Estimates only: a machine-learned model predicted what each named method would give, and no value below is a calculation or measurement. Some random noise has been added.

ML-r2SCAN+rVV10 puts the interfacial work of separation (both surfaces relaxed, impurity retained by the one that binds it more strongly) for Ru(0001) bonded to rock salt-type LiF(001) with 3.5e14 B atoms per square centimetre in between (remark: this method failed a lab check: a work of adhesion's change between two substrates) at 0.6 J/m².
ML-r2SCAN puts the dopant segregation energy (positive if the dopant prefers the semiconductor interior to every interface site) for one Cr atom in an interstitial position at the interface of Si(001) with an overlayer of Ti3Au (remark: an idealized interface) at -2.4 eV.
ML-r2SCAN puts the segregation energy for a substitutional B atom located at the SiGe(001)/RhSi (FeSi type) boundary (remark: an idealized interface) at -0.9 eV.
The ML-HSE06 data give the neutral binding energy (referenced to the two isolated neutral defects, positive if pairing is favoured) for Cl on the N sublattice and the F-on-N substitution side by side in BN (F-43m) as 1.5 eV.
Applied to a layer of Al3Sc(111) on a substrate of ZrC(001) (rock salt structure) with B at a dose of 1.1e15 cm^-2 sandwiched between them (remark: this method has passed no lab check, and failed one on pairs that react), ML-r2SCAN+rVV10 gives the relaxed work of separation (impurity left on the energetically preferred surface) as about 2.85 J/m2.
Note on the nearest-neighbour pair of interstitial Nb and one Pd atom in an interstitial position in Si (Fd-3m): neutral complex binding energy with ML-HSE06 is about 1.3 eV.
In the case of substitutional Zr immediately neighbouring a substitutional Ta atom in Si (Fd-3m), the pairing energy (isolated neutral defects minus neutral pair, positive if bound) from ML-HSE06 is 2.4 eV.
As for Au(111) on O-ended delafossite-type PdCoO2(0001) with B at 12.5 atoms per nm² where the two meet (remark: not checked against measurements), the relaxed separation energy per unit area with ML-r2SCAN comes out at 1.26 J/m².
When the Co interstitial trapped by a complex of one vacancy and one P on adjoining lattice sites in Si (Fd-3m) (remark: all defects neutral) is treated with ML-HSE06, the binding energy of the added interstitial is about 3.86 eV.
For amorphous CaO on Si(001) with a single Zr interstitial at the interface (remark: an idealized interface; a learned potential made the glass), ML-r2SCAN gives the solute segregation energy (energy with the dopant at its preferred interface site less that with it in the semiconductor) as -4.1 eV.
